A fitted model's guesses for real and hypothetical materials (not calculations):

- orthorhombic SrWON2 in Pna21, orthorhombic: ML-r2SCAN clamped-ion dielectric permittivity ε(∞) 8.0